Machine-learning estimates for materials that may not exist (not calculations):

Q: What does ML-HSE06+D3 give for Ac<sub>3</sub>Ga<sub>5</sub>O<sub>12</sub> (space group I-42m)?
A: The static dielectric constant is 12.6.